# Predictions of a model fitted to DFT (not calculations)

Calculations on Ra8YLu3Nb4O24 in No. 143 with ML-HSE06 yield a ΔE_f of -3.11 eV/atom.
Calculations on the (102) MgOsH8 surface in No. 82 with ML-RPBE yield a RPBE adsorption energy of N of 1.72 eV.
Calculations on Al3IrO6 in No. 11 with ML-r2SCAN+U yield a compression modulus of 209 GPa.
With ML-r2SCAN with HSE06 band edges, we obtain for the HfSi/H-terminated diamond (001) metal-semiconductor junction (remark: this method failed a lab check) a Φ_Bn of 4.76 eV.